Machine-learning estimates, not calculations

| compound | functional | remark | work of separation [J/m²] |
|---|---|---|---|
| Pt3Sn(111) in contact with rutile-type RuO2(100) | ML-estimated r2SCAN+rVV10 | this method has passed no lab check, and failed one on pairs that react | 1.5 |
| film of FePt(101) [P4/mmm] on CuInSe2(110) [I-42d] | ML-estimated r2SCAN+rVV10 | this method failed a lab check: work of separation | 1.4 |
| In(101) in contact with GeO2(0001) (quartz type) | ML-estimated r2SCAN+rVV10 | this method failed a lab check: a work of adhesion's change between two substrates | 0.4 |
| film of Os(10-10) [P63/mmc] on CoB(110) [Pnma] | ML-estimated r2SCAN+rVV10 | - | 5.1 |
| Fm-3m AcH2(110) on Im-3m Ir3Ge7(110) | ML-estimated r2SCAN+rVV10 | - | 2 |
| Pm-3m ScPd3(111) on P-3m1 CaMg2Sb2(0001) | ML-estimated r2SCAN+rVV10 | this method failed a lab check: work of separation | 1.8 |
| Fm-3m Rh(111) on I4/mmm BaO2(001) | ML-estimated r2SCAN+rVV10 | this method failed a lab check: work of separation | 0.9 |
| film of LaCuO3(11-20) [R-3c] on YScO3(100) [Pnma] | ML-estimated r2SCAN+rVV10 | this method failed a lab check: work of separation | 2.7 |
| film of Ti2O(0001) [P-3m1] on Zr2InN(0001) [P63/mmc] | ML-estimated r2SCAN+rVV10 | - | 4.1 |
| film of Ac(111) [Fm-3m] on TiO2(101) [I41/amd] | ML-estimated r2SCAN+rVV10 | this method failed a lab check: work of separation | 2.1 |
| R-3c LaCuO3(11-20) on P6/mmm AlB2(0001) | ML-estimated r2SCAN+rVV10 | - | 5.5 |
| film of NbRh3(100) [Pm-3m] on ScB12(110) [Fm-3m] | ML-estimated r2SCAN+rVV10 | - | 4.6 |
| film of Co2FeAl(111) [Fm-3m] on Na2S(111) [Fm-3m] | ML-estimated r2SCAN+rVV10 | this method failed a lab check: work of separation | 0.8 |
| film of TaSe3(001) [P21/m] on Li2Se(110) [Fm-3m] | ML-estimated r2SCAN+rVV10 | this method failed a lab check: work of separation | 0.3 |
| F-43m BP(100) on Pnma PbCl2(100) | ML-estimated r2SCAN+rVV10 | - | 1 |
| film of GaN(110) [F-43m] on InS(010) [Pnnm] | ML-estimated r2SCAN+rVV10 | - | 1.8 |